According to ML-r²SCAN with HSE06 band edges, an OsO2/diamond (001) stack (remark: this method failed a lab check) has an electron Schottky barrier of 4.00 eV.